Learned estimates of DFT results for possibly hypothetical materials:

compound  method  specific interfacial energy [J m⁻²]
interface between ScCu and GaP (110)  ML-r2SCAN  -1.2
interface between ZrIr3 and CdS (10-10)  ML-r2SCAN  0.6
interface between TiZn3 and CdSe (0001)  ML-r2SCAN  0.1
interface between Zr5Si3 and 3C-SiC (100)  ML-r2SCAN  2.0